Machine-learning estimates, not calculations

Ge₂ON₂(110)/MgNb₂O₆(100) interface by ML-r2SCAN+rVV10 -> work of separation 1.71 J/m²
Ta(100)/Nb₃Te(100) interface by ML-r2SCAN+rVV10 -> work of separation 4.27 J/m²